# Approximate values from a learned model for possibly hypothetical materials

Task: estimate the ML-hybrid DFT (HSE06) result for TiMg₆Se₈ (Fm-3m).
Answer: estimated band gap 1.73 eV